Estimated by a model fitted to DFT

The O–vacancy pair moving on the Ir sublattice in fcc Ir was studied in estimated DFT-r2SCAN, where its migration barrier equals 1.7 eV. Within surrogate DFT-r2SCAN, the Ge–vacancy pair moving on the Zn sublattice in wurtzite ZnO (q = 0) is found to have a migration barrier of 1.65 eV. Within ML-DFT-HSE06, Fe interstitial migration in 4H-SiC (q = +1) is found to have a migration barrier of 2.39 eV. Pt interstitial migration in zinc-blende ZnTe (q = +2) was studied in ML-DFT-r2SCAN, where its migration barrier equals 0.74 eV. P migration by the interstitial mechanism in BeO (P63mc) (wurtzite, charge +1) was studied in estimated DFT-r2SCAN, where its migration barrier equals 1.71 eV. Within surrogate DFT-r2SCAN, Be interstitial migration in bulk 2H-WSe2 (q = +2) is found to have a migration barrier of 0.84 eV. Within estimated DFT-r2SCAN, P interstitial migration in bulk 2H-WS2 (q = -1) is found to have a migration barrier of 1.01 eV. The S–vacancy pair moving on the N sublattice in β-Si3N4 (q = 0) was studied in ML-predicted DFT-r2SCAN, where its migration barrier equals 5.31 eV.